# Output of a DFT surrogate for known or invented materials

Calculations on the junction between β-AlGaO3 and β-AlGa0.75In0.25O3 grown on β-Al0.75In0.25GaO3(001) with an ML model of a dielectric-dependent hybrid + SOC (remark: this method failed a lab check) yield a conduction band offset ΔEc (positive if lower in β-AlGaO3) of -0.36 eV.